Values estimated by a neural network for possibly hypothetical materials (not calculations):

1. AuSbOSe (space group P2₁): ML-hybrid DFT (HSE06) estimated band gap 2.33 eV
2. KFeSe₂O₆ (space group P3̄m1): ML-hybrid DFT (HSE06) estimated band gap 3.30 eV